Estimates for ideal, clean interfaces

According to surrogate r2SCAN+rVV10, Fd-3m YNi<sub>2</sub>(110) on a P-4m2 AlGaAs<sub>2</sub>(100) [zincblende (110)] substrate (remark: this method failed a lab check: work of separation) has an ideal work of separation of 2.54 J/m².
At the surrogate r2SCAN+rVV10 level, Fm-3m Cu(111) on P6/mmm YCu5(0001) shows an ideal work of separation of 3.46 J/m².
According to surrogate r2SCAN+rVV10, P212121 ZnO2H2(010) on Pnma BaBr2(001) has an ideal work of separation of 0.95 J/m².
According to surrogate r2SCAN+rVV10, a Sc(0001)/ζ-Fe2N-structured V<sub>2</sub>C(111) stack (remark: this method has passed no lab check, and failed one on pairs that react) has an ideal work of separation of 3.6 J/m².
At the surrogate r2SCAN+rVV10 level, an Au(111)/rock salt-structured TaC(001) stack (remark: this method has passed no lab check, and failed one on pairs that react) shows an ideal work of separation of 1.83 J/m².
According to surrogate r2SCAN+rVV10, P6<sub>3</sub>/mmc NbSe<sub>2</sub>(0001) on a Fm-3m Ag(100) substrate has an ideal work of separation of 1.29 J/m².
At the surrogate r2SCAN+rVV10 level, I4<sub>1</sub>/amd BaCu<sub>2</sub>O<sub>2</sub>(001) on a P-3m1 Nd<sub>2</sub>O<sub>2</sub>Se(01-11) substrate shows an ideal work of separation of 1.12 J/m².
According to surrogate r2SCAN+rVV10, I4/mmm Pt<sub>2</sub>Si(112) on an I4/mmm Mn<sub>2</sub>Au(110) substrate has an ideal work of separation of 2.9 J/m².
At the surrogate r2SCAN+rVV10 level, Fd-3m LuRh<sub>2</sub>(111) on a Pnma MoO<sub>3</sub>(100) substrate (remark: this method failed a lab check: work of separation) shows an ideal work of separation of 3.56 J/m².
According to surrogate r2SCAN+rVV10, Fm-3m Co(110) on a Pm-3m CoAl(100) substrate has an ideal work of separation of 4.6 J/m².
According to surrogate r2SCAN+rVV10, Fm-3m Ca(110) on Fm-3m Co2MnSn(100) has an ideal work of separation of 2.75 J/m².
According to surrogate r2SCAN+rVV10, Pm-3m ErMg(100) on a P6<sub>3</sub>/mmc Zr(10-10) substrate has an ideal work of separation of 2.54 J/m².
According to surrogate r2SCAN+rVV10, Cmmm BiTi<sub>8</sub>O<sub>7</sub>(010) on a P4/nmm CuMnAs(100) substrate has an ideal work of separation of 1.89 J/m².
At the surrogate r2SCAN+rVV10 level, P6<sub>3</sub>/mmc Ho(10-10) on an I-42d CaGeN<sub>2</sub>(110) substrate (remark: this method failed a lab check: work of separation) shows an ideal work of separation of 2.7 J/m².
According to surrogate r2SCAN+rVV10, Fm-3m LaSb(100) on a Cmcm VB(010) substrate has an ideal work of separation of 2.21 J/m².
At the surrogate r2SCAN+rVV10 level, Zn(0001) on CaCO3(10−14) (calcite structure) (remark: this method failed a lab check: a work of adhesion's change between two substrates) shows an ideal work of separation of 0.41 J/m².
At the surrogate r2SCAN+rVV10 level, Pm-3m ScAl<sub>3</sub>(110) on a Pbam PbZrO<sub>3</sub>(100) substrate (remark: this method failed a lab check: work of separation) shows an ideal work of separation of 1.18 J/m².
According to surrogate r2SCAN+rVV10, Fm-3m NaI(100) on a F-43m BP(100) substrate has an ideal work of separation of 0.28 J/m².
At the surrogate r2SCAN+rVV10 level, Cmc2<sub>1</sub> Si<sub>2</sub>N<sub>2</sub>O(100) on a Cmcm InPO<sub>4</sub>(010) substrate shows an ideal work of separation of 2.82 J/m².
According to surrogate r2SCAN+rVV10, P6<sub>3</sub>/mmc Ta<sub>4</sub>AlC<sub>3</sub>(0001) on a C2/m Ta<sub>2</sub>Te<sub>3</sub>(20-1) substrate has an ideal work of separation of 1.57 J/m².
At the surrogate r2SCAN+rVV10 level, Pnma SrNbO<sub>3</sub>(100) on a Cmc2<sub>1</sub> ZrGeTe<sub>4</sub>(010) substrate (remark: this method failed a lab check: work of separation) shows an ideal work of separation of 1.31 J/m².
At the surrogate r2SCAN+rVV10 level, a trigonal Ta2C(01-11)/orthorhombic Ag2BaSnSe4(010) junction (remark: this method failed a lab check: work of separation) shows an ideal work of separation of 2.07 J/m².
At the surrogate r2SCAN+rVV10 level, Fm-3m Pt(110) on a Fm-3m Mg<sub>2</sub>Ge(110) substrate (remark: this method failed a lab check: work of separation) shows an ideal work of separation of 3.82 J/m².
At the surrogate r2SCAN+rVV10 level, P6<sub>3</sub>/mmc Ru(10-11) on a Pm-3m ZrRh<sub>3</sub>(111) substrate shows an ideal work of separation of 5.38 J/m².